Estimates, from a fitted model

Columns: ML-estimated Young's modulus [GPa]; ML-estimated bulk modulus [gigapascals]; ML-estimated Debye temperature [K]
BaTiSn2Se5: 44.2 32.6 190
NTe2: 35.7 25.8 160
cubic Ti0.275Nb0.275Ta0.44V0.01C [Fm-3m]: 514 301 690
Ti(WO4)2: 90 79 340
Ba0.08Ca0.92CoS2.5: 79 58 320
BSbH4CO8: 47.1 27.3 360
HgTiNi2Si2: 183 146 350
SiCoSb: 206 127 430